formula, space group, system, functional, remark, result
amorphous SiO2/HfO2 stack with an oxide layer whose cations are 75% terbium and 25% zirconium, -, -, ML-r²SCAN, a learned potential made the glass; this method failed a lab check; the HfO2 is largely crystalline, ΔVt -0.332 V
Fe3NaFr2Se4O2, "I-42d, No. 122", -, ML-r2SCAN+U, -, formation energy from the elements -1.14 eV/atom
WFeMnBa2O8, "Immm, No. 71", -, "ML-PBEsol+U, on the structure from r2SCAN+U", -, electronic contribution to the dielectric constant 7.05
Co2PdSi2, Pca21, -, ML-r²SCAN, -, predicted Eg 0.00 eV
Cu3Li2Rb4KB2O10, "P21, No. 4", -, ML-r2SCANh, without LO-TO splitting, maximum zone-center phonon frequency (no LO-TO splitting) 1313 cm-1
AgSnSF, "P4/nmm, No. 129", -, ML-r²SCAN, -, high-frequency dielectric constant ε∞ (r2SCAN) 8.3
La5Sn3, I4/mcm, (211) surface, ML-r²SCAN, -, E_vac − EF 3.02 eV
BiLiSe2, "R-3m, No. 166", -, ML-HSE06, -, predicted Eg 1.60 eV
C14H42CdN4O16, "C2, No. 5", -, ML-r2SCAN+rVV10, -, CBM effective mass 3.6 mₑ
Fd-3m YPt2(110) on P42/mnm SnO2(110), -, -, ML-r2SCAN+rVV10, this method failed a lab check, ideal work of separation (W_sep) 2.53 J/m2
amorphous (HfO2)0.575(Ta2O5)0.198(MgO)0.156(SrO)0.072, -, -, ML-r2SCAN+rVV10, a learned potential made the glass, density 8.12 g/cm^3
MgAg2SiSe3S, "Cm, No. 8", bromine-on-selenium substitution, ML-r2SCAN with HSE06 band edges, further charges may be stable, ε(0/-) − Ev 1.72 eV
CuWO4 (copper(II) tungstate), "P2/c, No. 13", "(120) face, from the bulk band edges", ML-HSE06, -, E_vac − E_VBM 8.39 eV
AgNbO3/PbZr0.25Ti0.75O3 on SrTiO3(001), -, -, an ML model of a dielectric-dependent hybrid + SOC, this method failed a lab check, electron barrier from AgNbO3 into PbZr0.25Ti0.75O3 0.43 eV
"film of crystalline CoTiN2 on ZrO2, with 7 interfacial O atoms per nm²", -, -, ML-r²SCAN, a learned potential made the glass, work of separation W_sep without relaxation 3.74 J/m2
P63cm YInO3(11-20) on Fd-3m NdMg2(100), -, -, ML-r2SCAN+rVV10, this method failed a lab check, ideal work of separation (W_sep) 2.50 J/m2